LaZr4N6 (space group Cmcm), (130) facet by ML-BEEF-vdW, on RPBE's structures -> O adsorption energy (BEEF-vdW) -1.20 eV
Mg4SnS5 (space group P2/m), (001) facet by ML-r²SCAN -> E_vac − E_VBM 4.74 eV